| Formula | Symmetry | Case | Theory | Result |
|---|---|---|---|---|
| CaPt2AuO6 | Cmmm | - | ML-r2SCAN | E_form (SOC) -1.11 eV atom⁻¹ |
| Mg2Ga3H3O8 | P222 | - | ML-r²SCAN + spin-orbit coupling | conduction-band spin splitting 0.0 meV |
| Sc6Zn23As | P-1 | - | ML-r2SCAN | interband imaginary permittivity ε″ at 0.5 eV 89 |
| Ca12Fe4GaAl3Zr8Sn4O48 | C2 | - | ML-r²SCAN+U | predicted band gap in the presence of spin-orbit coupling 3.13 eV |
| Be3Hf2ZrN6 | C2/m | at T = 300 K | ML-r2SCAN | percentage of lattice thermal conductivity from wave-like tunnelling 6.2 |
| titanium dioxide (101) (I41/amd) deposited on BaTiSi3O9 (0001) (P-6c2) | - | - | ML-r²SCAN+rVV10 with HSE06 band edges | band offset CBM(film) − CBM(substrate) -1.68 eV |
| Zn6Ga2Co5 | Cc | - | ML-r2SCAN | 66 component of the elastic stiffness tensor in Voigt notation 62.9 GPa |
| CaSb3O4Cl3 | I4mm | - | ML-r²SCAN+rVV10 | effective mass of electrons along the crystallographic c axis 2.59 m_0 |